Machine-learning estimates, not calculations

1. Pnnm Pd2B(010) on P42/mnm SnO2(110): surrogate r²SCAN+rVV10 (remark: this method failed a lab check: work of separation) work of interfacial separation 1.7 J/m2
2. P-421c Pd4S(100) on P3121 Se(10-10): surrogate r²SCAN+rVV10 (remark: this method failed a lab check: work of separation) work of interfacial separation 2 J/m2
3. I-42m Cu₂CdSiTe₄(001) on top of F-43m InP(100): surrogate r²SCAN+rVV10 work of interfacial separation 1.3 J/m2
4. P4/mmm Ba₂Nb₅O₉(001) on top of P4/nmm SrHBr(001): surrogate r²SCAN+rVV10 (remark: this method failed a lab check: work of separation) work of interfacial separation 0.6 J/m2
5. Fm-3m LaH2(111) on P63/mmc Ti2GaC(0001): surrogate r²SCAN+rVV10 work of interfacial separation 2.2 J/m2
6. Fm-3m YN(100) on top of P-3m1 MgAl₂C₂(0001): surrogate r²SCAN+rVV10 work of interfacial separation 1.1 J/m2
7. Fm-3m AcH₂(111) on top of Fm-3m Th(110): surrogate r²SCAN+rVV10 work of interfacial separation 1.6 J/m2
8. Pnma CsPbBr₃(010) on top of P-4m2 AlGaAs₂(100) [zincblende (110)]: surrogate r²SCAN+rVV10 work of interfacial separation 0.6 J/m2